Approximate values: calculated results with some random noise added.

The migration barrier (in all three dimensions) for Al_i migration in cadmium telluride (charge state +1), according to approximate DFT (r2SCAN), is 0.91 eV.
With the approximate HSE06 + spin-orbit coupling functional, the shift of the electron barrier for S for Si in plane 1 (site 3, with 1 Hf and 4 Si as neighbours) at a contact of amorphous Hf0.50Si0.50 on Si, sample 4 works out to 0.0 eV.
For Al_i migration in magnesium oxide (charge state +1), the migration barrier (in all three dimensions) at the approximate DFT (r2SCAN) level of theory is about 1.68 eV.
In the approximate r2SCAN+rVV10 description of 1L bismuth oxyiodide supported on gold(100), the unrelaxed work of separation is about 0.8 J/m².
For a system consisting of Co migration by the interstitial mechanism in SnO2 (P42/mnm, rutile, charge +3) (remark: At the highest saddle the closed shell isn't the lowest electronic state; If the spin changes on the way, to 2 unpaired electrons, the barrier in r2SCAN could be as low as 1.11 eV; If the spin changes on the way, to 2 unpaired electrons, the barrier in HSE06 could be as low as 0.92 eV; If the spin changes on the way, to 4 unpaired electrons, the barrier in r2SCAN in the smaller cell could be as low as 1.18 eV), the approximate hybrid DFT (HSE06) migration barrier (along [0 0 1]) is about 2.2 eV.
If you need the segregation energy from the bulk for indium replacing silicon at site 4 (surrounded by 1 Ti and 4 Si) in atomic plane 2 of sample 19 of an amorphous Ti0.50Si0.50 contact on silicon, approximate HSE06 + spin-orbit coupling gives about -1.0 eV.
For the migration barrier (along [0 0 1]) for Sb_i migration in zircon-type ZrSiO4 (charge state -1), the approximate DFT (r2SCAN) value is 0.4 eV.
Approximate DFT (r2SCAN) puts the transition level above valence band (0/-1) for a vacancy–Ta defect pair (V_W–Ta_W) in 2H-tungsten diselenide at about 0.48 eV.
Within approximate DFT (r2SCAN), the segregation energy (from the interior of GaN) for interstitial H at the In0.25Ga0.75N/GaN(0001) interface (2.85×10¹⁴/cm²) comes to -0.51 eV.
